According to ML-r2SCAN and r2SCAN+rVV10, Ag2In2TeS3 in C2, #5 has a normal-incidence reflectance below the band gap of 0.22.
At the ML-r²SCAN level, La2Ru4As3P in P-4m2, #115 shows a solar absorptance α_s (opaque) of 50 %.
At the ML-r²SCAN level, V2MoB6 in P6/mmm, #191 shows an ε_1 at 633 nm of -11.
At the ML-r²SCAN level, Te2OZn2 in C2/m, #12 shows an ε_1 at 633 nm of 6.
According to ML-r²SCAN, Sr3Pd3Sb in Cmcm, #63 has a spectral reflectance R(λ) at 650 nm of 48 %.
According to ML-r²SCAN, CdInAlSeTe3 in P1, #1 has a largest energy harvesting figure of merit e_31,f²/ε of 0.3 GPa.
At the ML-r2SCAN+rVV10 level, O8H6BrN in P-1, #2 shows a hole DOS mass m_dh of 17 mₑ.
According to ML-r2SCAN+U, NiIn3O6 in R3 has a bulk modulus divided by modulus of rigidity of 2.6.
According to ML-r²SCAN, Ag3LuO4 in P-43n, #218 has an absorption cross section per unit volume of a small sphere in water from 400 to 700 nm of 8.7 μm²/μm³.
According to ML-r²SCAN, LaRh2O7 in Pa-3, #205 has a Young modulus of 125 GPa.
According to ML-r²SCAN, ScCo4Si2 in Pnnm, #58 has a V/N of 12 A^3/atom.
According to ML-r2SCAN+rVV10 shifted to the HSE06 gap, Na2TcF6 in R-3, #148 has an index of refraction n for 589 nm light of 1.5.